Estimates from a network trained on simulations for known or invented materials.

1. amorphous Ge35S42Se23: ML-r2SCAN+D3 (remark: a learned potential made the glass) formation energy -0.23 eV/atom
2. amorphous Si0.7Al0.25Y0.05OxNy (N/(N+O) = 0.24): ML-r2SCAN (remark: a learned potential made the glass) formation energy -2.48 eV/atom
3. amorphous Ge22Sb12Se46Si20: ML-r2SCAN+D3 (remark: a learned potential made the glass) formation energy -0.14 eV/atom
4. amorphous Al47Si23Sr20Ti10 oxide: ML-r2SCAN (remark: a learned potential made the glass) formation energy -3.16 eV/atom
5. amorphous Si0.6Al0.31Sc0.09OxNy (N/(N+O) = 0.09): ML-r2SCAN (remark: a learned potential made the glass) formation energy -2.83 eV/atom
6. amorphous Al13Ge11S18Te58: ML-r2SCAN+D3 (remark: a learned potential made the glass) formation energy -0.19 eV/atom
7. amorphous Ta0.67Al0.25La0.08O2.17: ML-r2SCAN (remark: a learned potential made the glass) formation energy -3.03 eV/atom
8. amorphous Ga19Ge48Si33: ML-r2SCAN+D3 (remark: a learned potential made the glass) formation energy -0.34 eV/atom